Estimates, from a fitted model

Columns: ML-estimated highest phonon frequency [cm⁻¹]; ML-estimated indentation hardness [HV]; ML-estimated Debye temperature θ_D [kelvin]
MnRu2Br2O10 is 870 468 282
F2 is 1100 53 157
SmDy4Ga3S12 is 390 405 293
Te3V [P21/m] is 270 164 167
Eu2Ge2O7 is 850 826 386
Zr2SnC0.8Si0.2 [P63/mmc] is 540 365 399
Zr3O2 is 480 1096 447
TmTa3Ni6O15 is 830 1035 493
ordered K0.5Li0.5CN is 2100 102 202
SrAlGeF is 370 410 332
CuSn2S4 is 330 236 248
Si3Sb4 [P63/m] is 390 346 215
Y3AlAs4Pb2O18 is 920 559 390
Zn0.365Ga0.2265Al0.2265S is 470 339 335
Pr2MgCd2Se6 is 260 234 210
CsCSO is 1800 117 142
Cu2SnO4 is 680 681 418
AuC2Cl is 1800 182 154
Pb2Sb2La5 is 150 218 178
Sr2Ba6Cu9O14Cl6 is 600 339 279
CdMoO6Sr2 is 810 644 378
Ba3MgV2O9 [P-3m1] is 850 809 416
SrGeAs2 is 270 422 227
Sr2PdMoO6 is 810 778 370